Surrogate-model predictions

| Compound | Theory | Remark | Work of separation [J/m²] |
|---|---|---|---|
| Sc (0001) deposited on Ta-terminated TaN (101̄1) (tungsten carbide structure) | ML-predicted r2SCAN+rVV10 | this method has passed no lab check, and failed one on pairs that react | 3.71 |
| R-3m Y2C(0001) on Pbam Y4C5(010) | ML-predicted r2SCAN+rVV10 | - | 2.72 |
| P6/mmm ZrB2(0001) on Pm-3m TlCl(100) | ML-predicted r2SCAN+rVV10 | this method failed a lab check: work of separation | 0.57 |
| Im-3m Fe(100) on Cmcm ZrSi2(010) | ML-predicted r2SCAN+rVV10 | - | 4.37 |
| Nb (110) deposited on CaTiO₃ (001) (orthorhombic perovskite structure) | ML-predicted r2SCAN+rVV10 | this method failed a lab check: a work of adhesion's change between two substrates | 2.06 |
| I41/amd YSi2(001) on R-3 Pd20Te7(01-12) | ML-predicted r2SCAN+rVV10 | - | 2.86 |
| Nb₃Te (100) deposited on Rb₂S (110) | ML-predicted r2SCAN+rVV10 | this method failed a lab check: work of separation | 1.11 |
| ThN (100) deposited on CaH₂ (001) | ML-predicted r2SCAN+rVV10 | this method failed a lab check: work of separation | 1.12 |